- Sr3Cr4C6 [P6/mmm]: ML-DFT (r2SCAN) E_form 0.02 eV per atom
- BGaMgO4 [Imma]: ML-DFT (r2SCAN) E_form -2.47 eV per atom
- CrSiV [Pnma]: ML-DFT (r2SCAN) E_form -0.38 eV per atom
- B2Co4GeSc9 [P4/mmm]: ML-DFT (r2SCAN) E_form -0.36 eV per atom
- SrGaCuSbO6 [Pmm2]: ML-DFT (r2SCAN) E_form -1.89 eV per atom
- AgLaMg2S4 [P2_1]: ML-r2SCAN+rVV10 E_form -1.60 eV per atom
- Co2GaLaO5 [Cc]: ML-r2SCAN+U E_form -2.20 eV per atom
- Al2Cu3 [P-42_1m]: ML-DFT (r2SCAN) E_form -0.18 eV per atom
- Cl18K11V2 [P2/c]: ML-optB86b-vdW E_form -1.89 eV per atom
- Al3B [R-3m]: ML-DFT (r2SCAN) E_form 0.07 eV per atom
- C9H13N5O6 [P-1]: ML-r2SCAN+rVV10 E_form -0.36 eV per atom
- FeIr2Ni3 [P4/mmm]: ML-DFT (r2SCAN) E_form -0.02 eV per atom
- Sc2Ga7 [Cmcm]: ML-DFT (r2SCAN) E_form -0.40 eV per atom
- MgCd12Ga12Ag [P6/mmm]: ML-DFT (r2SCAN) E_form 0.08 eV per atom
- Sc2Co3Ga [P63/mmc]: ML-DFT (r2SCAN) E_form -0.38 eV per atom
- AlBi15O56Zr16 [R-3m]: ML-hybrid DFT (HSE06) E_form -2.45 eV per atom
- AlBiK [P2_1/c]: ML-DFT (r2SCAN) E_form -0.29 eV per atom
- C15H19NO2S [P-1]: ML-r2SCAN+rVV10 E_form -0.15 eV per atom
- ZnInCl3 [P1]: ML-r2SCAN+rVV10 E_form -1.24 eV per atom
- Ga2Gd2O8Si [Pmm2]: ML-hybrid DFT (HSE06) E_form -2.85 eV per atom
- Al8As31Ga8In8SbY8 [Fmm2]: ML-r2SCANh E_form -0.73 eV per atom
- Ag7AlZn4 [C2/m]: ML-DFT (r2SCAN) E_form -0.02 eV per atom
- Ca9Cu3Pd7Pt7Y7 [P1]: ML-DFT (PBEsol) E_form -0.77 eV per atom
- AlF12V2 [P2_1]: ML-r2SCAN+U E_form -3.14 eV per atom